Values estimated by a neural network for real and hypothetical materials (not simulated directly):

Compound, Method, Remark, Formation energy per atom [eV per atom]
"amorphous tin germanium tungsten oxide (Ge/(Sn+Ge+W) = 0.21, W/(Sn+Ge+W) = 0.15)", ML-r²SCAN+rVV10, a learned potential made the glass, -1.8
"amorphous niobium titanium zirconium oxide (Ti/(Nb+Ti+Zr) = 0.39, Zr/(Nb+Ti+Zr) = 0.14)", ML-r²SCAN+rVV10, a learned potential made the glass, -3.1
"amorphous yttrium magnesium zirconium oxide (Mg/(Y+Mg+Zr) = 0.36, Zr/(Y+Mg+Zr) = 0.08)", ML-r²SCAN+rVV10, a learned potential made the glass, -3.5
"amorphous Co-Al-B-Si alloy (16 at.% Al, 5 at.% B and 5 at.% Si, balance Co)", ML-r²SCAN, a learned potential made the glass, -0.1